Machine-learning estimates, not calculations

surrogate r2SCAN+rVV10 gives a film of NbC(100) [Fm3̄m] on V₈N(100) [P4₂/mnm] an interface separation energy of 4.32 J m-2.

surrogate r2SCAN+rVV10 gives a film of ScRh₃(111) [Pm3̄m] on In(101) [I4/mmm] an interface separation energy of 2.86 J m-2.

surrogate r2SCAN+rVV10 gives a film of TaB(010) [Cmcm] on BeO(112̄0) [P6₃mc] (remark: this method failed a lab check: work of separation) an interface separation energy of 2.49 J m-2.

surrogate r2SCAN+rVV10 predicts that a film of SrMg(110) [Pm3̄m] on Hf(101̄0) [P6₃/mmc] has an interface separation energy of 1.88 J m-2.

surrogate r2SCAN+rVV10 predicts that a film of Au(100) [Fm3̄m] on SiC(100) [F4̄3m] (remark: this method failed a lab check: work of separation) has an interface separation energy of 3.5 J m-2.

surrogate r2SCAN+rVV10 gives a film of NbC(100) [Fm3̄m] on AuSn(0001) [P6₃/mmc] an interface separation energy of 1.64 J m-2.

surrogate r2SCAN+rVV10 predicts that a film of Nb₂₁S₈(100) [I4/m] on In(001) [I4/mmm] has an interface separation energy of 2.24 J m-2.

surrogate r2SCAN+rVV10 predicts that a film of MgTiO₃(0001) [R3̄] on RuP₂(010) [Pnnm] has an interface separation energy of 0.51 J m-2.

surrogate r2SCAN+rVV10 gives a film of V₃Sb(100) [Pm3̄n] on Bi₂Se₃(0001) [R3̄m] (remark: this method failed a lab check: work of separation) an interface separation energy of 2.12 J m-2.

surrogate r2SCAN+rVV10 gives Os(0001) on TaB(101) (CrB structure) (remark: this method has passed no lab check, and failed one on pairs that react) a work of interfacial separation per unit area of 5.21 J m-2.

surrogate r2SCAN+rVV10 predicts that F-43m ZrCoBi(100) on Pnma LaYO3(001) has an interface separation energy of 1.59 J m-2.

surrogate r2SCAN+rVV10 predicts that a film of Cr₅B₃(112) [I4/mcm] on RuB₂(001) [Pmmn] has an interface separation energy of 4.74 J m-2.